# Learned estimates of DFT results for possibly hypothetical materials

formula, symmetry, system, functional, remark, result
Ni host with Rh solute at T = 500 K, -, -, ML-DFT-r2SCAN, -, intergranular segregation free energy -0.26 eV
HfTi2Al4, I4/mmm, -, ML-DFT-r2SCAN, -, plasma frequency 3.22 eV
SrThO₃ (strontium thorate), No. 161, "Br incorporated on the O sublattice (Br(O)), in the growth that favours it most", ML-r2SCAN with HSE06 band edges, further charges may be stable, ΔHf (EF = E_VBM + Eg/2) 0.49 eV
amorphous Ta₀.₈Ho₀.₂O₂.₃/GaN gate stack, -, -, ML-r2SCAN with hybrid band edges, a learned potential made the glass; this method failed a lab check; 4f levels left out, CBM of the insulator relative to the semiconductor 1.42 eV
Mg2Pd5As, Pbam, -, ML-DFT-r2SCAN, -, plasma frequency 3.36 eV
Si₂₅.₇Al₅.₄Ta₂.₇O₆₆.₂ glass, -, -, ML-DFT-r2SCAN, a learned potential made the glass, formation energy per atom (ΔEf) -2.94 eV per atom
SnNa₇Br₂Cl₇ (011) surface, No. 46, -, ML-r2SCAN+rVV10, -, IP 5.65 eV
amorphous ZrO₂ covered by Au₃La, -, -, ML-DFT-r2SCAN, a learned potential made the glass, W_sep (unrelaxed) 2.17 J/m^2